Surrogate-model predictions

Task: estimate the ML-estimated r2SCAN+rVV10 result for I4/mcm V5Si3(100) on Cmcm SnSe(010) (remark: this method failed a lab check: work of separation).
Answer: interfacial work of separation 2.4 J/m²

Q: What does ML-estimated r2SCAN+rVV10 give for Pm-3m FeNi3(110) on P-62m TaN(10-10)?
A: The interfacial work of separation is 4 J/m².

Task: estimate the ML-estimated r2SCAN+rVV10 result for Fd-3m YIr2(111) on Pnma YAlO3(110) (remark: this method failed a lab check: work of separation).
Answer: interfacial work of separation 2.2 J/m²

Task: estimate the ML-estimated r2SCAN+rVV10 result for C2/m Sc2Si2O7(110) on P6322 BaAl2O4(0001).
Answer: interfacial work of separation 1.5 J/m²

Q: What does ML-estimated r2SCAN+rVV10 give for OsAl₂(001) deposited on ZnO₂H₂(010)?
A: The interfacial work of separation is 1.7 J/m².

Task: estimate the ML-estimated r2SCAN+rVV10 result for diplatinum silicide (100) deposited on sodium(111).
Answer: interfacial work of separation 1.9 J/m²

Q: What does ML-estimated r2SCAN+rVV10 give for Ti₃O(0001) deposited on chromium dioxide (101)?
A: The interfacial work of separation is 5.5 J/m².

Task: estimate the ML-estimated r2SCAN+rVV10 result for CoGa(110) deposited on Nb₃Au(100).
Answer: interfacial work of separation 3.6 J/m²

Q: What does ML-estimated r2SCAN+rVV10 give for YPt₃(111) deposited on molybdenum diselenide (0001) (remark: this method failed a lab check: work of separation)?
A: The interfacial work of separation is 1.2 J/m².

Q: What does ML-estimated r2SCAN+rVV10 give for I4/m Zr5Te4(110) on P42/mnm RuO2(110)?
A: The interfacial work of separation is 2.4 J/m².

Task: estimate the ML-estimated r2SCAN+rVV10 result for scandium monoselenide (100) deposited on copper diselenide (001).
Answer: interfacial work of separation 2.2 J/m²

Q: What does ML-estimated r2SCAN+rVV10 give for vanadium dihydride (110) deposited on lanthanum monoselenide (100)?
A: The interfacial work of separation is 1.8 J/m².

Q: What does ML-estimated r2SCAN+rVV10 give for samarium oxysulfide (0001) deposited on MgMoN₂(10-10)?
A: The interfacial work of separation is 1.2 J/m².

Q: What does ML-estimated r2SCAN+rVV10 give for lanthanum(111) bonded to lanthanum phosphate (001) (remark: this method failed a lab check: a work of adhesion's change between two substrates)?
A: The interfacial work of separation is 1.1 J/m².

Task: estimate the ML-estimated r2SCAN+rVV10 result for BaPd(010) deposited on TiRe(110).
Answer: interfacial work of separation 2 J/m²

Task: estimate the ML-estimated r2SCAN+rVV10 result for magnesium(0001) bonded to zinc blende-structured silicon carbide (110) (remark: this method failed its lab check).
Answer: interfacial work of separation 2.2 J/m²